Estimated by a model fitted to DFT

Compound & Space group & Case & Method & Result \\
\hline
quartz-type GeO2 & - & N on O's site next to interstitial F & ML-predicted HSE06 & binding energy in the neutral charge state 2.05 eV \\
3C-SiC & - & Cl_C-Te_C pair & ML-predicted HSE06 & binding energy of the pair in charge state +5 -2.25 eV \\
Al2O3 & C2/m & Ni(Al) diffusing via V(Al), q = -2, θ-phase & ML-predicted HSE06 & energy barrier for diffusion (excluding formation) 2.72 eV \\
bixbyite In2O3 & Ia-3 & one Cr atom in an interstitial position in the first coordination shell of one Ga atom in place of a host O atom & ML-predicted HSE06 & complex binding energy, Ga_O(+1) + Cr_i(+1) → Ga_O–Cr_i(+2) 1.39 eV \\
HfO2 & - & mobile interstitial N in charge state -1, monoclinic & ML-predicted r2SCAN & migration barrier 1.85 eV \\